A fitted model's guesses for materials that may not exist

RbCaGeCl6 [P-31c] by ML-r2SCAN+U+rVV10 => formation energy with SOC -1.86 eV per atom
H4InLu3O20Se4 [P-1, no. 2] by ML-DFT (r2SCAN) => optical polarizability 36.1 Å³ per formula unit
Zr2Sc2CoSbRu2 [F-43m] by ML-DFT (r2SCAN) => spin polarisation at the Fermi level 43 %
BiCo3 [I4/mmm] by ML-DFT (r2SCAN) => elastic stiffness C12 66 GPa
Ba2GaHfO6 [Fm-3m] by ML-DFT (r2SCAN) => reflectance (λ = 650 nm) 5.0 %
hexagonal InGaO3(0001) with a cubic Au(111) overlayer by ML-r2SCAN+rVV10 with HSE06 band edges (remark: this method failed a lab check) => hole barrier height 3.05 eV
NbS(PS4) [Pna21] by ML-DFT (r2SCAN) => maximum phonon gap width Δω_max 84 cm⁻¹
Co2Ge2Y [I4/mmm, no. 139] by ML-DFT (r2SCAN) => √⟨v_F²⟩ 3.89 ×10⁵ m/s
Ba3TeH4O7 [Pnma] by ML-DFT (r2SCAN) => phonon free energy F_ph(200 K) 101.6 meV atom⁻¹
Ge3HfO32W8 [P1, no. 1], neutral W-site vacancy (VW), tungsten chemical potential at its upper limit by ML-DFT (r2SCAN) => Δμ_tot 0.03 μB
GeHo3Se7Tl [P63, no. 173] by ML-DFT (r2SCAN) => valence-band Fröhlich constant 1.66
CaCd6In2 [Immm] by ML-DFT (r2SCAN) => cohesion energy calculated with SO coupling 1.70 eV per atom
SbSc8Zr2 [Immm, no. 71] by ML-DFT (r2SCAN) => width of the hyperbolic region 0.000 eV
MgSi5 [P-62m, no. 189] by ML-DFT (r2SCAN) => ε_2^inter(5 eV) 13.8
Sc3Pt4Al2 [C2/m] by ML-DFT (r2SCAN) => ε_2^inter(1.25 eV) 25.7
CoKNiO6Te [Pc, no. 7] by ML-r2SCANh => E(lowest non-FM order) − E(FM) -15 meV per magnetic atom
La2NiTe6Zr [R-3, no. 148] by ML-r2SCAN+U => estimated dE_g/d ln V 1.76 eV
KSiH3 (potassium silanide) [P21/m, no. 11] by ML-r2SCAN shifted to the HSE06 gap => direct absorption onset at α = 10 μm⁻¹ 3.44 eV
Cs3TeO3Cl [R3m] by ML-DFT (r2SCAN) => highest e_31,f under substrate clamping 0.191 C/m2
CoNiY2 [Amm2, no. 38] by ML-DFT (r2SCAN) => smallest intraband plasma frequency 1.83 eV
Fe4GeLiO10Rb5 [Pc, no. 7] by ML-r2SCAN+U and HSE06 => maximum TSM electromechanical coupling k² 2.1 %
NbNi2O [P4/mmm, no. 123] by ML-DFT (r2SCAN) => elastic stiffness C44 64.6 GPa
BaCr2PdO5 [P4/mbm], (101) surface by ML-DFT (r2SCAN) => estimated forbidden gap width at the crystal surface 0.28 eV
LaOs2Ta2 [Fddd, no. 70] by ML-DFT (r2SCAN) => d ln M/d ln V 5.37